Learned estimates of DFT results for known or invented materials:

With ML-r2SCAN, we obtain for the (031) surface of Sr2BiF7 (space group Immm) an ionization energy of 7.5 eV.
With ML-r2SCAN, we obtain for the (001) surface of Rb4Ba2Ta3NbO14 (space group P-1) an ionization energy of 4.0 eV.
Calculations on the (120) surface of YScS3 (space group Pnma) with ML-r2SCAN yield an ionization energy of 6.2 eV.
With ML-r2SCAN, we obtain for the (10$\bar{1}$) surface of CaAg$_{2}$PdF$_{6}$ (space group No. 12) an ionization energy of 6.3 eV.
With ML-r2SCAN, we obtain for the (010) surface of LuLiSe$_{2}$ (space group No. 12) an ionization energy of 5.5 eV.
With ML-r2SCAN, we obtain for the (010) surface of K$_{3}$Al$_{3}$ZnCd$_{2}$Se$_{9}$ (space group No. 44) an ionization energy of 4.8 eV.
With ML-r2SCAN, we obtain for the (112) surface of NaErO$_{2}$ (space group No. 15) (remark: 4f levels left out) an ionization energy of 4.7 eV.
With ML-r2SCAN, we obtain for the (001) surface of Sr3Cl2Br4 (space group I4/mmm) an ionization energy of 7.5 eV.
With ML-r2SCAN, we obtain for the (100) surface of SrTiF$_{6}$ (space group No. 225) an ionization energy of 9.5 eV.
With ML-r2SCAN+rVV10, we obtain for the (321) surface of PbS (space group No. 130) an ionization energy of 4.6 eV.
Calculations on the (0001) surface of NaNbTeO (space group P63mc) with ML-r2SCAN+rVV10 yield an ionization energy of 2.4 eV.
With ML-r2SCAN, we obtain for the (112) surface of Sr$_{2}$YNbO$_{6}$ (space group No. 14) an ionization energy of 5.8 eV.
Calculations on the (101) surface of Sr6CuRu2O12 (space group C2/m) with ML-r2SCAN yield an ionization energy of 3.8 eV.
With ML-r2SCAN, we obtain for the (110) surface of Li$_{4}$Al$_{3}$HSi$_{3}$O$_{12}$ (space group No. 218) an ionization energy of 5.9 eV.
With ML-r2SCAN, we obtain for the (100) surface of RhPTe (space group P213) an ionization energy of 5.0 eV.
With ML-r2SCAN, we obtain for the (011) surface of KNbIn$_{2}$O$_{6}$ (space group No. 31) an ionization energy of 5.4 eV.
Calculations on the (101) surface of Rb$_{4}$Ba$_{4}$TiNb$_{2}$WO$_{15}$(O$_{2}$) (space group No. 1) with ML-r2SCAN yield an ionization energy of 4.2 eV.
With ML-r2SCAN, we obtain for the (001) surface of TaO(PO$_{4}$) (space group No. 85) an ionization energy of 9.3 eV.
Calculations on the (011) surface of RaBa$_{2}$O$_{3}$ (space group No. 71) with ML-r2SCAN yield an ionization energy of 2.8 eV.
Calculations on the (112) surface of LuLaO$_{3}$ (space group No. 74) with ML-r2SCAN yield an ionization energy of 5.5 eV.
With ML-r2SCAN, we obtain for the (10-17) surface of CrCuAg3AuSe4 (space group R-3m) an ionization energy of 5.2 eV.
With ML-r2SCAN+rVV10, we obtain for the (001) surface of BaLaInSe4 (space group P21) an ionization energy of 4.2 eV.
Calculations on the (101) surface of Ti$_{6}$ReO$_{14}$ (space group No. 113) with ML-r2SCAN+rVV10 yield an ionization energy of 5.6 eV.
With ML-r2SCAN+rVV10, we obtain for the (24$\bar{6}$1) surface of NaTlIn$_{2}$Se$_{4}$ (space group No. 166) an ionization energy of 5.1 eV.